S<sub>5</sub>Sb<sub>2</sub>Si (#5) by ML-r2SCAN+rVV10 shifted to the HSE06 gap -> optical birefringence at 589 nm 0.44
C<sub>3</sub>H<sub>7</sub>Br<sub>2</sub>NO<sub>2</sub>Ba (#14) by ML-r2SCAN shifted to the HSE06 gap+SOC -> optical birefringence at 589 nm 0.055